Within ML-r2SCAN, ZrBe4Sb3P (space group P21/c) is found to have a shear modulus μ of 44.3 GPa.
Ac6 B1 N3 O6 (space group Cmcm, orthorhombic) was studied in ML-r2SCAN, where its shear modulus μ equals 49 GPa.
Ag1 Ca3 (space group Pm3̄m, cubic) was studied in ML-r2SCAN, where its shear modulus μ equals 9.7 GPa.
Within ML-r2SCAN, Sr3Zn4CrIn2Ni5 (space group Cm) is found to have a shear modulus μ of 27.7 GPa.